Properties predicted by machine learning for known or invented materials (not first-principles results):

Task: estimate the ML-DFT-HSE06 result for substitutional Mg on the In site in CuHg<sub>2</sub>InS<sub>4</sub> (space group Pmn2<sub>1</sub>, #31) (remark: further charges may be stable).
Answer: trap depth E<sub>c</sub> − E<sub>t</sub> (0/-) 0.68 eV

Task: estimate the ML-r²SCAN with HSE06 band edges result for Fe on Al's site in La3AlO6 (space group Cmc21) (remark: further charges may be stable).
Answer: trap depth E<sub>c</sub> − E<sub>t</sub> (0/-) 2.01 eV

Task: estimate the ML-r²SCAN+rVV10 with HSE06 band edges result for Yb on Li's site in NaLiTa2Se4 (space group P-3m1) (remark: further charges may be stable).
Answer: trap depth E<sub>c</sub> − E<sub>t</sub> (0/-) 0.01 eV

Q: What does ML-DFT-HSE06 give for substitutional F on the S site in AgAlS<sub>2</sub> (space group Pna2<sub>1</sub>, #33) (remark: further charges may be stable)?
A: The trap depth E<sub>c</sub> − E<sub>t</sub> (0/-) is 0.83 eV.

Q: What does ML-r²SCAN with HSE06 band edges give for interstitial Sb in MgSb<sub>2</sub>O<sub>6</sub> (space group Pbcn, #60) (remark: further charges may be stable)?
A: The trap depth E<sub>c</sub> − E<sub>t</sub> (0/-) is 0.18 eV.

Task: estimate the ML-r²SCAN with HSE06 band edges result for antisite Cu on the Ca sublattice in CaCuSeF (space group P4/nmm, #129) (remark: further charges may be stable).
Answer: trap depth E<sub>c</sub> − E<sub>t</sub> (0/-) 2.41 eV

Task: estimate the ML-DFT-HSE06 result for substitutional Mn on the Al site in La<sub>3</sub>BeAlS<sub>7</sub> (space group P6<sub>3</sub>, #173) (remark: further charges may be stable).
Answer: trap depth E<sub>c</sub> − E<sub>t</sub> (0/-) 2.17 eV

Q: What does ML-r²SCAN+rVV10 with HSE06 band edges give for substitutional As on the Te site in BiSiTe<sub>3</sub> (space group R-3, #148) (remark: further charges may be stable)?
A: The trap depth E<sub>c</sub> − E<sub>t</sub> (0/-) is 1.19 eV.

Task: estimate the ML-r²SCAN with HSE06 band edges result for Al on Ti's site in Al4TiO8 (space group C2/c) (remark: further charges may be stable).
Answer: trap depth E<sub>c</sub> − E<sub>t</sub> (0/-) 3.02 eV

Q: What does ML-r²SCAN with HSE06 band edges give for Cu on La's site in La3ONSe2 (space group C2/m) (remark: further charges may be stable)?
A: The trap depth E<sub>c</sub> − E<sub>t</sub> (0/-) is 1.89 eV.

Task: estimate the ML-r²SCAN+rVV10 with HSE06 band edges result for C on P's site in SnP2 (space group C2/c) (remark: further charges may be stable).
Answer: trap depth E<sub>c</sub> − E<sub>t</sub> (0/-) 0.59 eV

Q: What does ML-DD-RSH-CAM give for substitutional Pd on the Ca site in CaB<sub>2</sub>C<sub>2</sub> (space group I4/mcm, #140) (remark: further charges may be stable)?
A: The trap depth E<sub>c</sub> − E<sub>t</sub> (0/-) is 0.37 eV.

Q: What does ML-DD-RSH-CAM give for substitutional Li on the Cd site in ordered CdTe<sub>0.75</sub>Se<sub>0.25</sub> (space group R3m, #160) (remark: further charges may be stable)?
A: The trap depth E<sub>c</sub> − E<sub>t</sub> (0/-) is 1.24 eV.

Q: What does ML-DD-RSH-CAM give for substitutional Li on the Sr site in SrNiF<sub>6</sub> (space group R-3m, #166) (remark: further charges may be stable)?
A: The trap depth E<sub>c</sub> − E<sub>t</sub> (0/-) is 3.67 eV.

Task: estimate the ML-DD-RSH-CAM result for Cr on Mg's site in K2MgGeTe4 (space group I-42m) (remark: further charges may be stable).
Answer: trap depth E<sub>c</sub> − E<sub>t</sub> (0/-) 0.32 eV

Task: estimate the ML-r²SCAN with HSE06 band edges result for antisite Mg on the In sublattice in NaMg<sub>2</sub>InS<sub>4</sub> (space group I-42m, #121) (remark: further charges may be stable).
Answer: trap depth E<sub>c</sub> − E<sub>t</sub> (0/-) 2.66 eV